Approximate values: calculated results with some random noise added.

In the approximate HSE06 description of the complex formed by Ba on the Hf site and Ba on the Hf site in monoclinic hafnium oxide (P2_1/c, no. 14), the metastable transition level below conduction band (0/-1) is about 3.7 eV.
With the approximate r2SCAN functional, the free energy of segregation to grain boundaries for Ga dissolved in Ru at 800 K works out to -0.5 eV.
In the approximate r2SCAN description of the complex formed by an interstitial H atom and an interstitial H atom in c-boron nitride, the metastable transition level above valence band (+2/+1) is about 1.91 eV.
When the LaOCl/In2Se3-tet vdW heterojunction is treated with approximate r2SCAN+rVV10 with HSE06 band edges, the electron barrier from the lower sheet into the upper is 2.0 eV.
At the approximate r2SCAN level, the lowest energy found relative to the nearest pair (charge -2, 4.41 Å apart) for Al on Ge's site next to Ga on Ge's site in rutile GeO2 (P42/mnm) is about 0.02 eV.
In the approximate HSE06 description of the complex formed by Al on the Zn site and an interstitial H atom in zinc telluride (F-43m, no. 216), the binding energy (positive if they attract) (Al_Zn(+1) + H_i(+1) → Al_Zn–H_i(+2)) is -0.70 eV.
Q: What is the approximate r2SCAN+rVV10 with HSE06 band edges valence offset (film less substrate) for R3m BaTiO3(11-20) grown on Fddd Sc2Se3(001)? A: about -2.0 eV.
At the approximate r2SCAN+rVV10 level, the work of separation for Pt(111) on WO2(100) (tugarinovite structure) (remark: this method failed its lab check) is about 2.22 J/m².
Approximate r2SCAN | the Ge/Si(001) heterostructure with an interfacial Ge or Si atom replaced by Tl (at a coverage of 1.69 × 10¹⁴ atoms cm⁻²) | segregation energy (from the interior of Si) | -0.53 eV
In approximate HSE06, the binding energy (positive if they attract) (between neutral defects) associated with the complex formed by Ga on the In site and Zn on the In site in bixbyite indium oxide is about 0.03 eV.
The approximate r2SCAN with hybrid band edges value of the electron barrier for the Sc0.7Ca0.3O1.16N0.13/GaN heterojunction (remark: a learned potential made the glass; this method failed a lab check: barrier for electrons) is about 1.61 eV.
If approximate r2SCAN (Ansatz, on a learned potential's structure, coarse mesh) is used for a Σ13(510) grain boundary in molybdenum with one carbon atom occupying interstice 1 and another replacing the host atom at the compressed site, the resulting segregation energy per defect is about -1.6 eV.
What does approximate r2SCAN give for the binding energy (positive if they attract) (W_Hf(+1) + v_Hf(-4) → W_Hf–v_Hf(-3)) of the complex formed by W on the Hf site and a Hf vacancy in m-hafnium oxide (remark: W_Hf–v_Hf can rearrange into a lower defect; v_Hf(-4) may not be converged)? about 1.11 eV.
Next is PtTeSe on phosphorene, where approximate r2SCAN+rVV10 with HSE06 band edges puts the electron barrier from the lower sheet into the upper at -0.66 eV.
Note on Al on Si's site next to C on Si's site in diamond cubic Si (Fd-3m): binding energy (positive if they attract) (between neutral defects) with approximate HSE06 is 0.4 eV.
